Estimated by a model fitted to DFT

LiTaO3 (space group R3c), As migration by the vacancy mechanism, rhombohedral, on O's site, paired with a vacancy of O, charge -1 by surrogate r2SCAN → activation energy for migration 3.92 eV
SiC (space group P63mc), N_Si bound to a nearest-neighbour Si vacancy in charge state 0, 4H by ML-r2SCAN → activation energy for migration 6.55 eV
rhombohedral LaAlO3, As_int(-1) by ML-predicted r2SCAN → activation energy for migration 0.96 eV
ZnS (space group F-43m), +3 state of Br substituting S and migrating via a S vacancy, zinc-blende by ML-HSE06 → hopping barrier for long-range diffusion 1.57 eV
HfO2, substitutional Be on the Hf sublattice diffusing with a Hf vacancy with charge -6, polar orthorhombic by surrogate r2SCAN → migration barrier 1.91 eV
In2O3, interstitially diffusing I with charge -1, bixbyite by ML-estimated r2SCAN → migration barrier 1.47 eV
BeO (space group P63mc), Sb interstitial with charge +3, wurtzite by surrogate r2SCAN → rate-limiting migration barrier 2.69 eV
ZnSe (space group F-43m), C(Se) diffusing via V(Se) [0], zinc-blende by ML-predicted r2SCAN → kinetic barrier to long-range diffusion 2 eV
HfSiO4 (space group I41/amd), +1 state of As(O) diffusing via V(O), zircon-type by ML-estimated r2SCAN → migration enthalpy 2.74 eV
TiO2 (space group I41/amd), Mo migration by the vacancy mechanism, anatase, on Ti's site, paired with a vacancy of Ti, charge -2 by estimated r2SCAN → migration barrier 2.66 eV
rock-salt MgO, +1 state of P on Mg moving with a neighbouring V_Mg by ML-r2SCAN → kinetic barrier to long-range diffusion 3.19 eV
monoclinic ZrO2, mobile interstitial Fe [+2] by ML-predicted r2SCAN → activation energy for migration 3.03 eV